Estimates, from a fitted model

Each compound, then its ML-estimated heat conductivity [W/mK]
Ni2O (nickel oxide) | 24
La3Al5O12 | 6.8
Ca1.004Mg0.982Fe0.0055Ni0.0055Mn0.003C2O6 | 5.7
BaEuCoCuS5 | 1.3
Br2O5 | 2.2
Hf2Co3O6 (hafnium cobalt oxide) (P-31c) | 3.8
Li2In2S5 (lithium indium sulfide) | 2.1
BaSr(CO3)2 (R-3) | 1.4